monoclinic CeK2Si6O15 (C2/c, no. 15), (110) face by ML-DFT (r2SCAN) → surface energy γ 0.87 J m-2